ML-r2SCAN gives a (01-2) slab of Sr2Lu2PaCrS9 [P1, No. 1] a specific surface energy of 0.65 J/m².

ML-r2SCAN gives a (11-24) slab of Sr2Ga2Ge [P6/mmm, No. 191] a specific surface energy of 0.75 J/m².

ML-r2SCAN gives a (011) slab of LuMgCrS4 [Imma, No. 74] a specific surface energy of 0.83 J/m².

ML-r2SCAN predicts that a (111) slab of La5CoIn2 [Pbam, No. 55] has a specific surface energy of 0.80 J/m².

ML-r2SCAN predicts that the (110) surface of Pd2HfO6 [Pbcn] has a specific surface energy of 1.55 J/m².

ML-r2SCAN+rVV10 predicts that a (211) slab of CsSbAs [Fmmm, No. 69] has a specific surface energy of 0.23 J/m².

ML-r2SCAN gives a (001) slab of YGaO3 [Pnma, No. 62] a specific surface energy of 1.56 J/m².

ML-r2SCAN gives a (103) slab of Cr2MnCoAl2 [P4mm, No. 99] a specific surface energy of 1.99 J/m².

ML-r2SCAN gives a (331) slab of Ba2RhCd [Fm-3m, No. 225] a specific surface energy of 0.41 J/m².

ML-r2SCAN predicts that the (11-20) surface of SrCe6O12 [R-3] has a specific surface energy of 0.93 J/m².

ML-r2SCAN+rVV10 predicts that the (100) surface of CuGaGe2P4 [Pc] has a specific surface energy of 1.03 J/m².

ML-r2SCAN predicts that a (111) slab of Rh2IrP2 [P4/mbm, No. 127] has a specific surface energy of 1.30 J/m².